Predictions of a model fitted to DFT for real and hypothetical materials (not simulated directly)

single-layer GeS contacted by Cu(111) by ML-r²SCAN+rVV10 with HSE06 band edges (remark: this method failed a lab check) → electron barrier 1.0 eV
single-layer BiOI contacted by NbN(100) by ML-r²SCAN+rVV10 → unrelaxed work of separation 0.7 J/m²
CsZnScF6 (space group P-1) by ML-r²SCAN0 → electronic permittivity 2.0
V9B2N8 (space group R-3m, rhombohedral) by ML-r2SCAN meta-GGA → predicted band gap 0.0 eV